Surrogate-model predictions.

compound, functional, remark, work of separation (WoS) [J/m2]
"F-43m InP(110) on Pm-3m TbZn(100), fit 4", ML-r2SCAN+rVV10, this method failed a lab check, 2.50
film of Ca3AsN(100) on ZrB12(111), ML-r2SCAN+rVV10, this method failed a lab check, 2.15
film of Pt5Se4(001) on Rh(100), ML-r2SCAN+rVV10, this method failed a lab check, 2.61
film of P2O5(100) on monoclinic MoO2(010), ML-r2SCAN+rVV10, this method failed a lab check, 0.47
"film of BiOF(001) on BaAu2P4(111), fit 2", ML-r2SCAN+rVV10, this method failed a lab check, 0.51
Fm-3m LaSe(100) on Pm-3m BaSnO3(100), ML-r2SCAN+rVV10, this method failed a lab check, 2.51
film of HgCdTe2(001) [zincblende (100)] on CoSi(110), ML-r2SCAN+rVV10, this method failed a lab check, 1.01
"film of AlF3(01-12) on Ru(10-11), fit 2", ML-r2SCAN+rVV10, this method failed a lab check, 0.87